Estimated by a model fitted to DFT

When Sn(100) on top of B-ended TaB₂(0001) (aluminium diboride type) is calculated with surrogate r²SCAN+rVV10 (remark: this method has passed no lab check, and failed one on pairs that react), the separation work is 1.45 J m-2.
We ran surrogate r²SCAN+rVV10 on Pm-3m NdZn(111) on P-3m1 La2O3(0001) (remark: this method failed a lab check: work of separation) and found that its ideal work of separation (W_sep) is 1.31 J m-2.
We ran surrogate r²SCAN+rVV10 on bcc W(110) grown on Mo₅Si₃(100) and found that its ideal work of separation (W_sep) is 4.91 J m-2.
We ran surrogate r²SCAN+rVV10 on Cd(0001) grown on Fe₂B(101) and found that its ideal work of separation (W_sep) is 1.86 J m-2.